Learned estimates of DFT results for materials that may not exist

When a-Hf0.47Al0.42La0.07Zr0.04Ox is calculated with ML-r2SCAN+rVV10 (remark: a learned potential made the glass), the density is 6.88 g/cm³.
When a-Zn0.58Ge0.17Ga0.13W0.12Ox is calculated with ML-r2SCAN+rVV10 (remark: a learned potential made the glass), the density is 5.56 g/cm³.